Surrogate-model predictions

At the ML-predicted HSE06 level, interstitial tin (Sn_i) diffusion in lanthanum aluminum oxide LaAlO3 in R-3c (rhombohedral, charge state +4) shows a migration barrier of 2.22 eV.

According to ML-predicted HSE06, oxygen-site nitrogen next to oxygen-site chlorine in rutile O2Sn in P4_2/mnm (remark: shallow levels aren't counted) has a (6+/5+) level relative to the valence band maximum of 0.33 eV.

At the ML-estimated HSE06 level, a lithium interstitial defect next to zinc-site carbon in wurtzite OZn in P6_3mc (remark: shallow levels aren't counted) shows a (3+/+) level's depth below the conduction band minimum of 0.83 eV.

According to surrogate HSE06, a vacancy on the magnesium sublattice next to magnesium-site lutetium in B1 MgO has a binding energy of the complex for neutral pair from neutral constituents (energy released on pairing) of 6.5 eV.

According to ML-HSE06, interstitial oxygen (O_i) diffusion in indium phosphide InP in F-43m (zinc-blende, charge state -2) has a migration barrier of 1.89 eV.

At the estimated HSE06 level, silicon-site tin next to silicon-site hafnium in β-N4Si3 shows a binding energy of the complex for Hf_Si⁰ + Sn_Si⁰ -> (Hf_Si–Sn_Si)⁰ (energy released on pairing) of -0.1 eV.

At the ML-estimated HSE06 level, a carbon interstitial defect next to aluminum-site arsenic in theta-Al2O3 shows a binding energy of the complex for As_Al⁺ + C_i⁺ -> (As_Al–C_i)²⁺ (energy released on pairing) of 0.85 eV.

According to surrogate HSE06, gallium-site zinc next to gallium-site lanthanum in wurtzite GaN has a binding energy of the complex for La_Ga⁺ + Zn_Ga⁰ -> (La_Ga–Zn_Ga)⁺ (energy released on pairing) of 0.49 eV.

According to estimated r2SCAN, Ta migration by the vacancy mechanism in TiC in Fm-3m (rock-salt, on Ti's site, paired with a vacancy of Ti) has a migration barrier of 5.47 eV.

At the estimated HSE06 level, a nickel interstitial defect next to a vacancy on the carbon sublattice in 4H-CSi (remark: shallow levels aren't counted) shows a (0/-) level relative to the valence band maximum of 2.27 eV.

At the ML-HSE06 level, oxygen-site selenium next to gallium-site cadmium in indium gallium zinc oxide InGaZnO4 in P2/m (long-range-ordered alloy) shows a binding energy of the complex for EF at midgap (energy released on pairing) of 0.08 eV.

According to estimated HSE06, hafnium-site nickel next to hafnium-site iron in monoclinic HfO2 (remark: shallow levels aren't counted) has a (3-/4-) level relative to the valence band maximum of 3.81 eV.

According to estimated HSE06, germanium-site antimony next to germanium-site beryllium in rutile GeO2 (remark: shallow levels aren't counted) has a (0/-) level relative to the valence band maximum of 0.97 eV.

According to ML-HSE06, an iron interstitial defect next to hafnium-site germanium in ordered Hf0.5Zr0.5O2 in Pc (long-range-ordered alloy) has a binding energy of the complex for Ge_Hf⁰ + Fe_i³⁺ -> (Ge_Hf–Fe_i)³⁺ (energy released on pairing) of 0.77 eV.

According to ML-predicted HSE06, silicon-site copper next to silicon-site beryllium in alpha-quartz O2Si in P3_221 has a binding energy of the complex for Be_Si⁰ + Cu_Si⁺ -> (Be_Si–Cu_Si)⁺ (energy released on pairing) of 1.78 eV.

According to surrogate HSE06, zirconium-site lanthanum next to zirconium-site beryllium in monoclinic O2Zr has a binding energy of the complex for Be_Zr⁺ + La_Zr⁻ -> (Be_Zr–La_Zr)⁰ (energy released on pairing) of 1.74 eV.

According to estimated HSE06, a substitutional zinc impurity next to a substitutional tantalum impurity in diamond cubic Si has a binding energy of the complex for neutral pair from neutral constituents (energy released on pairing) of 1.89 eV.

According to surrogate HSE06, Cu migration by the interstitial mechanism in ZnSe in F-43m (zinc-blende, charge +2) has a migration barrier of 0.34 eV.

At the surrogate HSE06 level, aluminum-site strontium next to aluminum-site iron in wurtzite AlN in P6_3mc (remark: shallow levels aren't counted) shows a (+/0) level relative to the valence band maximum of 0.68 eV.

According to ML-HSE06, N on O's site next to Ti on Hf's site in HfSiO4 in I41/amd has a binding energy of the complex for N_O²⁺ + Ti_Hf⁰ -> (N_O–Ti_Hf)²⁺ (energy released on pairing) of 0.64 eV.

At the surrogate HSE06 level, gallium-site zirconium next to gallium-site scandium in zinc-blende GaP in F-43m (remark: shallow levels aren't counted) shows a (+/0) level relative to the valence band maximum of 1.8 eV.

At the estimated HSE06 level, calcium-site molybdenum next to calcium-site hafnium in fluorite CaF2 shows a binding energy of the complex for Hf_Ca⁰ + Mo_Ca⁻ -> (Hf_Ca–Mo_Ca)⁻ (energy released on pairing) of 1.15 eV.

At the estimated HSE06 level, a nitrogen interstitial defect next to a lithium interstitial defect in beta-Ga2O3 shows a binding energy of the complex for Fermi level at the host's own trapped hole's level (energy released on pairing) of -1.27 eV.

At the estimated r2SCAN level, V_N-mediated Ge_N diffusion in zirconium nitride ZrN in Fm-3m (rock-salt) shows a migration barrier of 3.84 eV.

At the ML-estimated r2SCAN level, vacancy-mediated vanadium diffusion on the germanium sublattice in Ge in Fd-3m (diamond-cubic, charge state -1) shows a migration barrier of 1.37 eV.

According to ML-predicted HSE06, tungsten-site titanium next to tungsten-site rhenium in 2H-Se2W has a binding energy of the complex for Re_W⁺ + Ti_W²⁻ -> (Re_W–Ti_W)⁻ (energy released on pairing) of 0.81 eV.

At the ML-HSE06 level, P on Ge's site next to interstitial Na in zinc-blende SiGe in F-43m (an ordered alloy) shows a binding energy of the complex for P_Ge⁺ + Na_i⁺ -> (P_Ge–Na_i)²⁺ (energy released on pairing) of -0.41 eV.

At the ML-estimated HSE06 level, titanium-site zirconium next to titanium-site carbon in rutile O2Ti in P4_2/mnm shows a binding energy of the complex for C_Ti⁺ + Zr_Ti⁰ -> (C_Ti–Zr_Ti)⁺ (energy released on pairing) of 0.1 eV.

At the estimated HSE06 level, interstitial zirconium (Zr_i) diffusion in aluminum arsenide AlAs in F-43m (zinc-blende, charge state +2) shows a migration barrier of 1.97 eV.

According to ML-predicted HSE06, tellurium-site bromine next to cadmium-site aluminum in zinc-blende CdTe in F-43m has a binding energy of the complex for Al_Cd⁺ + Br_Te⁺ -> (Al_Cd–Br_Te)²⁺ (energy released on pairing) of -0.29 eV.

At the ML-r2SCAN level, Ni migration by the interstitial mechanism in Cu2O in Pn-3m (cuprite, charge +2) shows a migration barrier of 0.73 eV.

According to surrogate HSE06, indium-site yttrium next to indium-site sodium in bixbyite In2O3 in Ia-3 (remark: shallow levels aren't counted) has a (-/2-) level relative to the valence band maximum of 1.11 eV.